Read every value below as a machine-learned estimate of what the stated method would give, not as a calculation or measurement. Some random noise has been added.

The ML-DFT-HSE06 value of the E_bind (neutral pair from neutral constituents, energy cost of separating the pair) for Hf at an interstitial site complexed with substitutional vanadium on the Ge site in zinc-blende SiGe (F-43m, No. 216, an ordered alloy) is 2.01 eV.
The ML-DFT-r2SCAN data give the work of adhesion (energy per area to part the interface into relaxed surfaces, leaving the impurity where the energy is lower) for Pt(111) deposited over N impurities at 6.5e14 cm⁻² on WO3(001) (monoclinic tungsten trioxide structure) (remark: not checked against measurements) as 0.2 J/m^2.
Applied to W(110) in contact with Ta-ended TaN(0001) (tungsten carbide structure) across an interface containing an amount of Cl equivalent to 0.86 ML (remark: this method has passed no lab check, and failed one on pairs that react), ML-r²SCAN+rVV10 gives the separation energy per unit area (after relaxation, impurity kept on the side that minimizes the energy) as 1.4 J/m^2.
The ML-DFT-HSE06 data give the pair binding energy (neutral defects, positive = bound) for Bi on Sn's site next to interstitial vanadium in rutile SnO2 (P42/mnm) as about 1.5 eV.
Method: ML-DFT-HSE06; property: trap binding energy (last interstitial only, all species neutral, positive if trapped); structure: interstitial C attached to the vacancy-dopant cluster C2V in Ge; value: about 4.9 eV.
